# Values estimated by a neural network for possibly hypothetical materials

We ran ML-r2SCAN+rVV10 shifted to the HSE06 gap on C14Br12F2P2O3 (P-1) and found that its Vd is 21.5.